Rough figures, taken from calculations and perturbed at random

Compound	Space group	System	Functional	Result
rock-salt MgO	-	substitutional F on the O site adjacent to N at a site normally held by O	approximate HSE06	energy lowering upon pairing, F_O(+1) + N_O(0) → F_O–N_O(+1) -0.01 eV
AlAs	F-43m	Ga migration by the interstitial mechanism, zinc-blende, charge +1	approximate r2SCAN	migration barrier (in all three dimensions) 1.46 eV